1. NiAuGe3 (C2/m): ML-r2SCAN meta-GGA Im ε_inter at ħω = 1.25 eV 42
2. CaScGa2RuPt6 (P2/m, No. 10): ML-r2SCAN meta-GGA Im ε_inter at ħω = 1.25 eV 35
3. Cu5Te2S (Imm2, No. 44): ML-r2SCAN meta-GGA Im ε_inter at ħω = 1.25 eV 7
4. Hf2Fe3 (C2/m, No. 12): ML-r2SCAN meta-GGA Im ε_inter at ħω = 1.25 eV 34
5. AuZr3Al8 (R3m, No. 160): ML-r2SCAN meta-GGA Im ε_inter at ħω = 1.25 eV 36
6. Mn2Pd3Al (Cmmm, No. 65): ML-r2SCAN meta-GGA Im ε_inter at ħω = 1.25 eV 32
7. Sc3Mn2In6Ru4 (P2/m, No. 10): ML-r2SCAN+rVV10 Im ε_inter at ħω = 1.25 eV 31
8. PdPtCuSi2 (I-4m2, No. 119): ML-r2SCAN meta-GGA Im ε_inter at ħω = 1.25 eV 24
9. Ba3NbGa11Rh3 (P21/c): ML-r2SCAN meta-GGA Im ε_inter at ħω = 1.25 eV 30
10. MnVNi3Ge3W (I-4m2): ML-r2SCAN meta-GGA Im ε_inter at ħω = 1.25 eV 27
11. Hf2Zr4Sc2Sb2As7 (Cmmm): ML-r2SCAN meta-GGA Im ε_inter at ħω = 1.25 eV 16
12. LaNiZnGa2 (P4/nmm, No. 129): ML-r2SCAN meta-GGA Im ε_inter at ħω = 1.25 eV 24